# Approximate values from a learned model for known or invented materials

[ML-DFT-HSE06] rhombohedral Cd₃Sn₂O₆ (R3c): E_form = -1.17 eV atom⁻¹
[ML-r2SCAN with HSE06 band edges] Pt3Zn on AlN(0001) (remark: this method failed a lab check): electron injection barrier = 3.31 eV
[ML-PBE0] monoclinic Al₂O₃ (C2/m), Al-site Mg (Mg_Al) (remark: further charges may be stable): trap level E_t − E_v (0/-1) = 1.20 eV
[ML-DFT-r2SCAN] LaSc3Cu8Ir4O20 (P4/mmm): E_form = -1.54 eV atom⁻¹
[ML-DFT-r2SCAN] amorphous ZrO₂ with a crystalline Be metal gate (remark: a learned potential made the glass; this method failed a lab check): effective work function of the metal on the dielectric = 3.92 eV
[ML-DFT-r2SCAN] Zr7Zn3 (C2/m): bulk modulus B_0 = 99 GPa
[ML-r2SCAN+U] monoclinic NiAl₄GeO₉ (Cc), at 300 kelvin: monoisotopic lattice thermal conductivity = 17.8 W/m-K
[ML-r2SCAN+rVV10 with HSE06 band edges] Cr(110) on CaWO4(112) (scheelite structure): electron injection barrier = 1.05 eV
[ML-DFT-HSE06] orthorhombic Cs₃CaBi₃SbF₁₇ (Cmcm), (001) face, from the bulk band edges: ionisation energy = 6.91 eV
[ML-r2SCAN+rVV10] CsCu2Sc3Se6 (I-42m): electron band mass = 0.90 m_e
[ML-DFT-r2SCAN] Cs3Mg2H7 (P21/m): electron band mass = 0.70 m_e
[ML-r2SCAN+rVV10 with HSE06 band edges] SrPdO₃(110) (Cmcm) covered by cubic PbS(110): valence band offset E_v(PbS) − E_v(SrPdO₃) = 1.15 eV